Machine-learning estimates, not calculations

At the ML-HSE06 level, the +2 state of Mg_i in SiC (P63mc) (4H) shows a migration barrier of 2.52 eV.
At the ML-predicted r2SCAN level, diffusing Co interstitials with charge +1 in TiO2 (P42/mnm) (rutile) shows a diffusion barrier of 0.89 eV.
At the ML-estimated r2SCAN level, Sc interstitial [+3] in ZrSiO4 (zircon-type) shows a migration barrier of 0.52 eV.
At the ML-r2SCAN level, Hf(Ir) diffusing via V(Ir) in fcc Ir shows a kinetic barrier to long-range diffusion of 2.53 eV.